Machine-learning estimates, not calculations

| crystal | method | ideal work of separation (W_sep) [J m⁻²] |
|---|---|---|
| Im-3m Nb(110) on Fm-3m VH2(110) | estimated r2SCAN+rVV10 | 3.74 |
| Fdd2 PdF4(110)/Pmc2_1 AlInN2(110) [wurtzite (10-10)] junction | estimated r2SCAN+rVV10 | 2.59 |